Crystal  Symmetry  Functional  Surface energy γ [J/m^2]
BaSr$_2$MgSi$_2$O$_8$(0001)  P-3m1, trigonal  ML-r2SCAN  1.08